Approximate values from a learned model for known or invented materials (not first-principles results):

We ran an ML model of a dielectric-dependent hybrid + spin-orbit coupling on PbZr0.25Hf0.75O3/BiYO3 on PrScO3(001) (remark: this method failed a lab check) and found that its electron barrier from the first layer into the second is 0.69 eV.
When KTaO3/La0.5Y0.5Al0.5Lu0.5O3 on Sr0.5Pb0.5Zr0.75Ti0.25O3(001) is calculated with an ML model of a dielectric-dependent hybrid + spin-orbit coupling (remark: this method failed a lab check), the electron barrier from the first layer into the second is 3.15 eV.
We ran an ML model of a dielectric-dependent hybrid + spin-orbit coupling on the junction between strontium titanate and calcium titanate, strained to Ba0.5Sr0.5TiO3 (001) (remark: this method failed a lab check) and found that its electron barrier from the first layer into the second is 0.13 eV.
When the junction between barium zirconate and La0.5Y0.5Al0.75Lu0.25O3, strained to LaScO3 (001) is calculated with an ML model of a dielectric-dependent hybrid + spin-orbit coupling (remark: this method failed a lab check), the electron barrier from the first layer into the second is 1.92 eV.
When the junction between Sr0.5Ba0.5HfO3 and potassium tantalate, strained to SrSnO3 (001) is calculated with an ML model of a dielectric-dependent hybrid + spin-orbit coupling (remark: this method failed a lab check), the electron barrier from the first layer into the second is -2.01 eV.
We ran an ML model of a dielectric-dependent hybrid + spin-orbit coupling on the junction between lanthanum scandate and Y0.5La0.5LuO3, strained to KTaO3 (001) (remark: this method failed a lab check) and found that its electron barrier from the first layer into the second is 0.72 eV.
We ran an ML model of a dielectric-dependent hybrid + spin-orbit coupling on the junction between β-Ga2O3 and β-Ga0.75Sc1.25O3, strained to β-Al0.25Ga1.75O3 (−201) (remark: this method failed a lab check) and found that its electron barrier from the first layer into the second is 1.29 eV.
We ran an ML model of a dielectric-dependent hybrid + spin-orbit coupling on the junction between β-AlGa0.75In0.25O3 and β-AlGa0.5In0.5O3, strained to β-In0.25Ga1.75O3 (010) (remark: this method failed a lab check) and found that its electron barrier from the first layer into the second is -0.51 eV.
We ran an ML model of a dielectric-dependent hybrid + spin-orbit coupling on AgTa0.5Nb0.5O3/LaAl0.75Lu0.25O3 on YInO3(001) (remark: this method failed a lab check) and found that its electron barrier from the first layer into the second is 2.80 eV.
When β-Al1.25In0.25Ga0.5O3/β-Al1.25Ga0.75O3 on β-Al1.25In0.25Ga0.5O3(001) is calculated with an ML model of a dielectric-dependent hybrid + spin-orbit coupling (remark: this method failed a lab check), the electron barrier from the first layer into the second is 0.48 eV.
When the junction between β-Ga1.25Al0.75O3 and β-Ga1.75In0.25O3, strained to β-In0.25Ga1.75O3 (010) is calculated with an ML model of a dielectric-dependent hybrid + spin-orbit coupling (remark: this method failed a lab check), the electron barrier from the first layer into the second is -0.91 eV.
When the junction between Pb0.5Ba0.5ZrO3 and Sr0.5Pb0.5Sn0.75Ti0.25O3, strained to SrSnO3 (001) is calculated with an ML model of a dielectric-dependent hybrid + spin-orbit coupling (remark: this method failed a lab check), the electron barrier from the first layer into the second is -0.23 eV.
When the junction between β-Ga1.75Al0.25O3 and β-In0.5Al0.5GaO3, strained to β-Al0.25In0.5Ga1.25O3 (001) is calculated with an ML model of a dielectric-dependent hybrid + spin-orbit coupling (remark: this method failed a lab check), the electron barrier from the first layer into the second is -0.06 eV.
We ran an ML model of a dielectric-dependent hybrid + spin-orbit coupling on the junction between β-Ga1.5In0.5O3 and β-AlGa0.75In0.25O3, strained to β-Ga2O3 (010) (remark: this method failed a lab check) and found that its electron barrier from the first layer into the second is 1.13 eV.
When the junction between lead zirconate and Sr0.5Ba0.5HfO3, strained to PbSnO3 (001) is calculated with an ML model of a dielectric-dependent hybrid + spin-orbit coupling (remark: this method failed a lab check), the electron barrier from the first layer into the second is 1.34 eV.
When the junction between β-Al1.25In0.25Ga0.5O3 and β-Ga1.25Al0.75O3, strained to β-Ga2O3 (001) is calculated with an ML model of a dielectric-dependent hybrid + spin-orbit coupling (remark: this method failed a lab check), the electron barrier from the first layer into the second is -0.03 eV.